Estimated by a model fitted to DFT

crystal, functional, remark, work of separation [J/m^2]
TaN(10-11) (P-62m)/hexagonal TaB2(10-11), ML-estimated r2SCAN+rVV10, -, 2.9
monoclinic Ni3Sn4(100)/rhombohedral ZnSnF6(01-12), ML-estimated r2SCAN+rVV10, this method failed a lab check: work of separation, 0.7
cubic NdSe(100)/cubic Fe(110), ML-estimated r2SCAN+rVV10, -, 2.2
tetragonal Nb3Si(100)/orthorhombic HfSi(210), ML-estimated r2SCAN+rVV10, -, 3.7
hexagonal Hf3Al3C5(0001)/face-centered cubic Pt(110), ML-estimated r2SCAN+rVV10, -, 4.9
orthorhombic Ni2Si(100)/cubic NaF(100), ML-estimated r2SCAN+rVV10, this method failed a lab check: work of separation, 0.8
MgCu2-type ScNi2(110)/cubic HfRu(110), ML-estimated r2SCAN+rVV10, -, 4.1
Mn5Si3-type Ti5Si3(10-10)/tetragonal Nb5Te4(100), ML-estimated r2SCAN+rVV10, -, 1.7
hexagonal YGa2(10-11)/tetragonal BaO2(110), ML-estimated r2SCAN+rVV10, this method failed a lab check: work of separation, 0.8
La(111) coating on Ta2B(101), ML-estimated r2SCAN+rVV10, "this method has passed no lab check, and failed one on pairs that react", 3.1
B2 NdCd(100)/face-centered cubic Pt(111), ML-estimated r2SCAN+rVV10, -, 4.6
hexagonal TaB2(10-11)/tetragonal LaCuOSe(100), ML-estimated r2SCAN+rVV10, this method failed a lab check: work of separation, 1.3
tetragonal Sn(110)/CsCl-type YAg(110), ML-estimated r2SCAN+rVV10, -, 2.1
GdFeO3-type SrRuO3(010)/orthorhombic CoGe2(111), ML-estimated r2SCAN+rVV10, -, 2.3
cubic PdCu3(110)/tetragonal Nb3Si(110), ML-estimated r2SCAN+rVV10, -, 4.3
cubic Ir3Ge7(100)/tetragonal K2HgO2(001), ML-estimated r2SCAN+rVV10, this method failed a lab check: work of separation, 0.6
cubic LaMg(100)/cubic SrSe(100), ML-estimated r2SCAN+rVV10, this method failed a lab check: work of separation, 0.6
hexagonal Hf(10-11)/MAX-phase Ti2GaN(0001), ML-estimated r2SCAN+rVV10, -, 4.2
cubic HfB12(100)/orthorhombic K2Se3(010), ML-estimated r2SCAN+rVV10, this method failed a lab check: work of separation, 2
cubic ScB12(110)/B32 LiGa(110), ML-estimated r2SCAN+rVV10, -, 2.5
Fd-3m YRh2(111) on P63mc BeO(0001)B, ML-estimated r2SCAN+rVV10, this method failed a lab check: work of separation, 2.7
monoclinic Y2Si2O7(110)/rhombohedral Al6Ge5(11-20), ML-estimated r2SCAN+rVV10, -, 1.3
orthorhombic Nb5B6(010)/hexagonal BeO(11-20), ML-estimated r2SCAN+rVV10, this method failed a lab check: work of separation, 2.1
Pnma ZrGe(110) on Pm-3m ZrRh3(100), ML-estimated r2SCAN+rVV10, -, 4.3